Estimates from a network trained on simulations for materials that may not exist (not simulated directly)

Task: estimate the ML-r2SCAN+U result for a neutral O vacancy in GeCuO3 [Pnma] (O-rich).
Answer: E_f 3.49 eV

Q: What does ML-r2SCAN give for Ga20CuAg3Sn4 [P4/mmm, tetragonal]?
A: The enthalpy of formation is 0.12 eV/atom.

Task: estimate the ML-r2SCAN result for the (101) surface of Cs2CaTe2 [Ibam].
Answer: ionization potential (IP) 3.83 eV

Q: What does ML-r2SCAN+rVV10 with HSE06 band edges give for Pt(001) on LaAlO3(11−20) (rhombohedral perovskite structure)?
A: The φBn is 2.33 eV.